ML-r2SCAN+rVV10 gives hexagonal silicon nitride (10-10) covered by YIr2 (110) (remark: this method failed a lab check) an ideal work of separation of 3.3 J/m^2.

ML-r2SCAN+rVV10 predicts that RbHoO2 (10-14) covered by potassium tetrachloroplatinate (100), lattice match 2 (remark: this method failed a lab check) has an ideal work of separation of 0.3 J/m^2.

ML-r2SCAN+rVV10 gives calcium dialuminate (100) covered by neodymium diselenide (100) (remark: this method failed a lab check) an ideal work of separation of 0.7 J/m^2.

ML-r2SCAN+rVV10 gives cobalt disilicide (111) covered by zirconium dihydride (101) (remark: this method failed a lab check) an ideal work of separation of 2.6 J/m^2.